Formula & Space group & System & Functional & Remark & Result \\
\hline
a-Al2O3/crystalline W3VN4 interface & - & - & ML-r²SCAN & a learned potential made the glass & unrelaxed work of separation 1.19 J m-2 \\
amorphous Zr0.54Al0.46O1.27N0.34 & - & - & ML-r2SCAN+rVV10 & a learned potential made the glass & Young's modulus (Y) 151 GPa \\
CoGaO3 & P63/mmc, #194 & substitutional As impurity at the Co site, in the growth that favours it most & ML-r2SCAN with HSE06 band edges & further charges may be stable & formation energy (EF = Eg/2) 1.88 eV \\
VPdPt & Imm2 & - & ML-r²SCAN & - & ħω_p 3.87 eV \\